Rough figures, taken from calculations and perturbed at random

crystal	space group	case	theory	remark	result
ordered Hf₀.₅Zr₀.₅O₂	Pc	magnesium substituting for hafnium next to yttrium substituting for zirconium (Mg_Hf–Y_Zr), alloy in an ordered configuration	approximate HSE06	the host may rearrange around Mg_Hf–Y_Zr(+1); the host may rearrange around Mg_Hf–Y_Zr(0)	(1+/0) defect level above the top of the valence band 0.64 eV
Si2N2O	Cmc21	Al on Si's site next to O on N's site	approximate HSE06	the host may rearrange around Al_Si–O_N(-2)	(0/2-) defect level above the top of the valence band 5.73 eV
baddeleyite-type HfO₂	-	strontium substituting for hafnium next to tantalum substituting for hafnium (Sr_Hf–Ta_Hf)	approximate HSE06	-	(2-/3-) defect level above the top of the valence band 5.65 eV
Ga1 N1	-	cadmium substituting for gallium next to manganese substituting for gallium (Cd_Ga–Mn_Ga)	approximate HSE06	-	(1-/2-) defect level above the top of the valence band 2.41 eV
Ga1 In1 O4 Zn1	P2/m	aluminum substituting for zinc next to a missing zinc atom (Al_Zn–v_Zn), alloy in an ordered configuration	approximate HSE06	the host may rearrange around Al_Zn–v_Zn(+2); a lower state of Al_Zn–v_Zn(+2) may be missing	(2+/1-) defect level above the top of the valence band 1.13 eV
hexagonal La2O3	P-3m1	Ge on La's site next to interstitial H	approximate HSE06	the host may rearrange around Ge_La–H_i(-2); some electrons of Ge_La–H_i(-3) may be the host's own; the host may rearrange around Ge_La–H_i(-3)	(2-/3-) defect level above the top of the valence band 5.46 eV
zircon (ZrSiO₄)	-	phosphorus substituting for silicon next to a missing oxygen atom (P_Si–v_O)	approximate HSE06	-	(3+/1+) defect level above the top of the valence band 2.05 eV
cubic Sc2O3	Ia-3	F on O's site next to a vacancy of O	approximate HSE06	-	(1+/0) defect level above the top of the valence band 5.73 eV
zircon-type HfSiO₄	-	fluorine substituting for oxygen next to a silicon antisite on the hafnium site (F_O–Si_Hf)	approximate HSE06	-	(2+/1+) defect level above the top of the valence band 0.25 eV
beta-Ga2O3	C2/m	In on Ga's site next to N on O's site	approximate HSE06	In_Ga–N_O(+4) can rearrange into a lower defect; In_Ga–N_O(+4) has rearranged away from the named sites; In_Ga–N_O(+4) may not be converged; the host may rearrange around In_Ga–N_O(+4)	(4+/1+) defect level above the top of the valence band 0.65 eV
monoclinic ZrO₂	-	fluorine substituting for oxygen next to a missing oxygen atom (F_O–v_O)	approximate HSE06	-	acceptor ionization energy (0/1-) 5.51 eV
low quartz (SiO₂)	-	carbon substituting for oxygen next to potassium in an interstitial position (C_O–Kᵢ)	approximate HSE06	C_O–K_i(+2) may not be converged	(2+/1+) defect level above the top of the valence band 1.94 eV
rhombohedral LaAlO₃	-	nitrogen substituting for oxygen next to strontium substituting for lanthanum (N_O–Sr_La)	approximate HSE06	-	(1-/2-) defect level above the top of the valence band 1.63 eV
As1 Ga1	-	silicon substituting for gallium next to tin substituting for gallium (Si_Ga–Sn_Ga)	approximate HSE06	at or just beyond a band edge in HSE06	(2+/1+) defect level above the top of the valence band 1.55 eV
bixbyite In₂O₃	Ia3̄	indium–oxygen divacancy (v_In–v_O)	approximate HSE06	the host may rearrange around v_In–v_O(+3); the host may rearrange around v_In–v_O(+2)	(3+/2+) defect level above the top of the valence band 0.05 eV
zinc-blende Si₀.₅Ge₀.₅	-	boron substituting for silicon next to a missing silicon atom (B_Si–v_Si), alloy in an ordered configuration	approximate HSE06	B_Si–v_Si can rearrange into a lower defect	acceptor ionization energy (0/1-) -0.1 eV
C	Fd-3m	interstitial C next to interstitial H	approximate HSE06	-	acceptor ionization energy (0/1-) 4.37 eV
Si	-	substitutional sulfur dopant next to nitrogen in an interstitial position (S_Si–Nᵢ)	approximate HSE06	at or just beyond a band edge in HSE06	acceptor ionization energy (0/1-) 1.05 eV
Al1 N1	-	titanium substituting for aluminum next to zirconium substituting for aluminum (Ti_Al–Zr_Al)	approximate HSE06	-	acceptor ionization energy (0/1-) 5.14 eV
α-Al₂O₃	-	lanthanum substituting for aluminum next to a missing aluminum atom (La_Al–v_Al)	approximate HSE06	La_Al–v_Al(0) can rearrange into a lower defect; the host may rearrange around La_Al–v_Al(0); La_Al–v_Al can rearrange into a lower defect	acceptor ionization energy (0/1-) 2.05 eV
tetragonal GeO₂	-	gallium substituting for germanium next to gallium substituting for germanium (Ga_Ge–Ga_Ge)	approximate HSE06	-	acceptor ionization energy (0/1-) 0.5 eV
wurtzite BeO	P6₃mc	lithium substituting for beryllium (Li_Be)	approximate HSE06	-	acceptor ionization energy (0/1-) 0.74 eV
2H-WSe₂	-	rhenium substituting for tungsten next to a missing selenium atom (Re_W–v_Se)	approximate HSE06	-	acceptor ionization energy (0/1-) 0.55 eV
Ge	-	hydrogen in an interstitial position (Hᵢ)	approximate HSE06	-	(1+/1-) defect level above the top of the valence band 0.25 eV